Estimates, from a fitted model

For each compound: ML-estimated average atomic volume [Å³]; ML-estimated bulk modulus [GPa]; ML-estimated formation enthalpy [eV atom⁻¹]; ML-estimated characteristic Debye temperature [K]
Ce₃Au₂I₂ | 30.6, 41.3, -1.11, 141
Sr₈Tb₃Fe₃Se₁₈S₄ | 25.3, 45.3, -1.55, 220
ClCsH₂O₅ | 14.90, 15.9, -0.80, 195
Gd₆S₁₇Sn₄ | 21.0, 77, -1.53, 286
CaCo4P12 | 14.14, 145, -0.53, 618
NdH₅Sn₂O₈ | 10.16, 86, -1.83, 422
TbYb₃B₄O₁₂ | 10.99, 152, -3.36, 483
CeNi₆ | 13.34, 155, -0.27, 368
Er₂Ga₆Co | 17.64, 93, -0.54, 330
RbH₂(ClO₃)₃ | 14.56, 15.4, -0.50, 230
SrMgBi₂ | 31.8, 35.1, -0.68, 165
Sr3ScVSi3O13 | 13.32, 101, -3.29, 510
Dy(CoGe)₆ | 13.73, 162, -0.36, 462
GaAs₅Pd₁₆ | 14.97, 162, -0.44, 246
Na₃Tm₃Ga₄S₁₂ (space group P6₃mc, No. 186) | 22.6, 41.0, -1.52, 254
HgC₅OH₃Br₂I₂ | 20.1, 9.8, -0.11, 130